Estimates, from a fitted model

For each compound: ML-estimated melting point [K]; ML-estimated maximum zone-centre phonon frequency [cm^-1]; ML-estimated Debye temperature θ_D [K]; ML-estimated bulk modulus [GPa]; ML-estimated Young's modulus [GPa]
AuNd₃O₆ = 2091 625 346 141 160
TiPt₂.₃Au₀.₇ = 1878 209 285 232 250
As₂BaLi₂MgO₈ = 1405 930 444 71 110
Br₃Tl = 427 220 104 12.7 15
CsS₂ = 718 545 132 12.2 15
SbSe = 886 199 191 39.8 46
P₃V₅ = 2137 484 559 191 280
V9IO25 = 974 1028 413 65 90